Approximate values from a learned model for known or invented materials (not first-principles results):

With ML-r2SCAN+rVV10, we obtain for fcc Au(111) with an orthorhombic PtSi(100) overlayer (remark: this method failed a lab check) a work of separation of 2.45 J/m².

With ML-r²SCAN, we obtain for amorphous Y69B10Si21 (remark: a learned potential made the glass; the modulus is about 15% above a fully relaxed glass's) a Young's modulus of 57 GPa.

Calculations on Ba2NiHfN [P4/mmm] with ML-r²SCAN yield a plasma frequency of 3.30 eV.

With ML-r2SCANh, we obtain for Sc2Sn2O7 [Fd-3m] a static dielectric constant of 29.4.

With ML-r²SCAN, we obtain for non-crystalline Si0.43K0.29P0.19Li0.09O1.525 (remark: a learned potential made the glass) a static dielectric constant of 5.59.

With ML-r2SCAN+rVV10 with HSE06 band edges, we obtain for monolayer SnSe on HfSiS (remark: this method failed a lab check) an electron barrier of 1.30 eV.

Calculations on La6CoRuIn2 [Fm-3m] with ML-r²SCAN yield a predicted band gap of 0.00 eV.

Calculations on MgCdZn2Se4 [I-42m] with ML-r2SCAN+rVV10 (remark: without LO-TO splitting) yield a highest zone-center phonon of 298 cm⁻¹.